Estimates from a network trained on simulations (not simulated directly)

Crystal  Symmetry  Functional  Hole mass [m0]
yttrium metaphosphate  P21/m  ML-r2SCAN  7
TiSnO3  R-3  ML-r2SCAN+rVV10  0.5
C4H10Cl4S2Se  P21  ML-r2SCAN+rVV10  5
TlFePW6Cl20  C2  ML-r2SCAN+U+rVV10  10
Ba2(AlO3)I  P-3m1  ML-r2SCAN  1.9
BiCuO2  R-3m  ML-r2SCAN  1.5
Tl3GdI6  C2  ML-r2SCAN+rVV10  0.9
Bi3Ga5SnO14  P321  ML-r2SCAN  3.1